BiAlO$_3$/KTa$_{0.75}$Nb$_{0.25}$O$_3$ heterojunction, coherently strained to (001)-oriented NaTa$_{0.5}$Sb$_{0.5}$O$_3$ / an ML model of a dielectric-dependent hybrid+SOC (remark: this method failed a lab check) / valence band offset of BiAlO$_3$ with respect to KTa$_{0.75}$Nb$_{0.25}$O$_3$: 0.74 eV
β-Al$_{0.5}$In$_{0.5}$GaO$_3$/β-Al$_{0.25}$Ga$_{1.75}$O$_3$ heterojunction, coherently strained to ($\bar{2}$01)-oriented β-Al$_{0.5}$Ga$_{1.5}$O$_3$ / an ML model of a dielectric-dependent hybrid+SOC (remark: this method failed a lab check) / valence band offset of β-Al$_{0.5}$In$_{0.5}$GaO$_3$ with respect to β-Al$_{0.25}$Ga$_{1.75}$O$_3$: 0.47 eV